Rough figures, taken from calculations and perturbed at random.

The entry for VNi₃ (112) [I4/mmm] grown on MgAg (110) [Pm3̄m] records the approximate r²SCAN+rVV10 work of separation as 3.38 J m-2.
Modelling B_Ge or B_Si at the Ge/Si(110) interface (1.59×10¹⁴ atoms/cm²) with approximate r2SCAN, one finds that the relative energy when substituting for Si in the 5th Si atomic layer (main interface site = 0) is about 0.34 eV.
At the approximate r²SCAN+rVV10 with HSE06 band edges level, the valence band discontinuity ΔE_v (positive if higher in PtSSe) for InSe/PtSSe bilayer (remark: this method failed a lab check: barrier for holes) is 0.60 eV.
Next is the CuAu (101)–Ca-terminated orthorhombic perovskite-structured CaSnO₃ (010) interface, where approximate r²SCAN+rVV10 with HSE06 band edges puts the electron barrier height at about 0.52 eV.
The approximate r2SCAN value of the upper-bound estimate of the three-dimensional migration energy barrier for Ar migration by the interstitial mechanism in Al2O3 (R-3c, corundum, charge 0) (remark: The lowest form's or the saddle's largest moves, in the smaller cell and then in HSE06, add up to over 0.8 Å, so HSE06's value is less sure) is 2.07 eV.
[approximate r2SCAN] The maximum saddle-point energy of jumps in which the solute moves for Se migration by the vacancy mechanism in AlAs (F-43m, zinc-blende, on As's site, paired with a vacancy of As, charge -2) is about 2.5 eV.
For a Σ5(310) boundary in molybdenum with C in interstice 1, O in interstice 2 and another C replacing the tightly packed host atom, the segregation energy normalized by the number of defects expected from approximate r2SCAN is -1.8 eV.
Approximate r2SCAN predicts the interface segregation energy with respect to a bulk-like site in In₀.₅Ga₀.₅P for Sb in place of As or P at the interface of In0.5Ga0.5P on GaAs(001) (0.78×10¹⁴ per cm²) to be about -0.1 eV.
Entry for the Al₀.₂₅Ga₀.₇₅N/GaN(0001) interface: approximate r2SCAN valence band discontinuity ΔE_v (positive if higher in Al₀.₂₅Ga₀.₇₅N) = -0.2 eV.
For diffusion of silicon-site tin via silicon vacancies in 4H-silicon carbide (P6₃mc, q = -2, unpaired electrons: 2), the maximum saddle-point energy of jumps in which the solute moves expected from approximate HSE06 is about 1.72 eV.
The interfacial segregation energy (Si bulk reference) that approximate r2SCAN assigns to Se in place of Ge or Si at the interface of Si0.5Ge0.5 on Si(110) (0.6×10¹⁴ per cm²) (remark: the alloy is an ordered stand-in) is about 0.00 eV.
For the (0 0 1) in-plane migration barrier of germanium diffusing interstitially in tetragonal tin monoxide (P4/nmm, q = +2), approximate HSE06 yields about 1.1 eV.
If approximate r²SCAN (VASP, relaxed) is used for the selenium impurity in a cavity of the amorphous Ti₀.₅₀(Si,Ge)0.50 overlayer at its contact with the Si₀.₅Ge₀.₅ substrate (site 1, neighbouring 2 Ti, 3 Ge and 2 Si, sample 21), the resulting electron Schottky barrier shift Δφ_Bn is about 0.2 eV.
